Zn3PdAu2 (P4/mmm) by ML-r2SCAN meta-GGA -> imaginary part of the dielectric constant due to interband transitions at 5 eV 4.71
In0.3125Ga0.6875As0.375Sb0.625/AlSb interface on MgS0.125Te0.875(001) by ML-HSE06 with spin–orbit coupling -> predicted band gap of AlSb 1.35 eV
SrYScTe4 (No. 10), at 300 K by ML-r²SCAN+rVV10 -> upper cut-off frequency enclosing 50% of the integrated spectral thermal conductivity κ(ω) 42.9 cm⁻¹
Lu2WO6 (P212121), interstitial H, in the growth that favours it most by ML-r²SCAN with HSE06 band edges (remark: further charges may be stable) -> formation energy E_f of the defect with charge 0 for a Fermi level at the top of the valence band 1.48 eV
RbTlPu2Br8 (No. 10) by ML-r²SCAN+rVV10 shifted to the HSE06 gap -> reciprocal dispersive power 34.5
Sr4LuHfZrZnN7 (No. 182) by ML-r²SCAN+rVV10 shifted to the HSE06 gap -> Δn(λ → ∞) 0.151
cerium(IV) oxide (CeO2) (No. 2) by ML-r²SCAN shifted to the HSE06 gap -> static refractive index n(0) 2.29
Ba3GaTe9As6P3 (P-1) by ML-r²SCAN with spin–orbit coupling -> k-linear conduction-band spin-splitting coefficient 0.0000 eV Å
Mn3FeNi6 (C2/m) by ML-r2SCAN meta-GGA -> saturation magnetisation μ_0M_s 1.449 T
magnesium selenide (MgSe) (No. 62), N_Se, in the growth that favours it most by ML-r²SCAN+rVV10 with HSE06 band edges (remark: further charges may be stable) -> formation energy E_f of the defect with charge -1 for a Fermi level at the top of the valence band 3.17 eV
Zn4Cu5Sn3Pt4 (No. 194) by ML-r2SCAN meta-GGA -> reflectance at 550 nm 59.3 %
BaPbPtF6 (No. 163) by ML-HSE06 hybrid DFT -> optical birefringence 0.061
Sc6TeC2F8 (No. 227) by ML-r²SCAN+rVV10 -> widest phononic band gap 34 cm⁻¹
Sr8Mg9In15Ni8Sn12 (P-4m2) by ML-r2SCAN meta-GGA -> g(EF) 0.339 per eV per atom
ThScVNi2P5 (No. 164) by ML-r2SCAN meta-GGA -> B/G 1.73
BeGeAs2 (No. 33), H_i by ML-r²SCAN, against HSE06's band edges -> distance of the deepest charge transition level from the closer band edge 0.461 eV
PbSe2 (I4/mcm) by ML-r2SCAN meta-GGA -> electronic DOS g(EF) 0.0309 per eV per atom
K2CdBr3F (No. 71) by ML-r²SCAN+rVV10 shifted to the HSE06 gap -> static refractive index n(0) 1.72
Ba2Sr2Bi2S (I4/mmm) by ML-r²SCAN+rVV10 -> electron mass parallel to the c-axis 0.63 m₀
La2H2BrCl3 (No. 156) by ML-r²SCAN+rVV10 -> cohesive energy (E_coh) 4.43 eV/atom
P63/mmc Cr2AlC(0001) on P63/mmc AuSn(10-10), fit 4 by ML-r²SCAN+rVV10 -> shortest interfacial contact distance 2.56 Å
MgSbF5 (No. 57) by ML-r2SCAN meta-GGA -> vibrational free energy F_vib at T = 50 K 49.6 meV/atom
Y2Ta2WS6O5 (No. 19), V_Y, in the growth that favours it most by ML-r²SCAN with HSE06 band edges (remark: further charges may be stable) -> formation energy E_f of the defect with charge -1 for a Fermi level at the top of the valence band 4.70 eV
RbTcBr2F7 (No. 84) by ML-r²SCAN+rVV10 -> cohesive energy (E_coh) 3.49 eV/atom
DyIn3N (No. 221) by ML-r2SCAN meta-GGA -> longitudinal wave velocity 3.95 km s⁻¹
Ba2Al6CoNi3 (No. 12) by ML-r2SCAN meta-GGA -> imaginary part of the dielectric constant due to interband transitions at 0.75 eV 41.4
Ba2Ru2Si2C (No. 12) by ML-r2SCAN meta-GGA -> imaginary part of the dielectric constant due to interband transitions at 1.5 eV 11.9
CaNiPo2As2O13 (No. 6) by ML-r2SCAN meta-GGA -> longitudinal wave velocity 5.09 km s⁻¹
C10H6Br4Cl2CoGe2 (No. 117) by ML-r²SCAN+rVV10 shifted to the HSE06 gap -> direct optical absorption onset E_onset at 1 μm⁻¹ 3.25 eV
Hf2Pt3Au3 (R32) by ML-r2SCAN meta-GGA -> DFT+SOC formation energy -0.75 eV/atom
YInV2O8 (I-4m2) by ML-r2SCAN meta-GGA -> elastic constant C12 56 GPa
RbBiSe2 (No. 166) by ML-r²SCAN+rVV10 shifted to the HSE06 gap -> predicted offset of the absorption onset above the band gap 0.545 eV